Estimates for ideal, clean interfaces

When tetragonal MoO2 (101) grown on TaSb2 (20-1) is calculated with ML-estimated r2SCAN+rVV10, the work of separation (WoS) is 1.21 J m⁻².
We ran ML-estimated r2SCAN+rVV10 on P63/mmc Os(0001) on P63mc CdS(11-20) (remark: this method failed a lab check: work of separation) and found that its work of separation (WoS) is 1.83 J m⁻².
We ran ML-estimated r2SCAN+rVV10 on Pr2O2Te (103) grown on SrTiO3 (100) and found that its work of separation (WoS) is 1.4 J m⁻².
When Fm-3m Ag(100) on P63mc CdBr2(0001) [4H polytype] is calculated with ML-estimated r2SCAN+rVV10 (remark: this method failed a lab check: work of separation), the work of separation (WoS) is 0.39 J m⁻².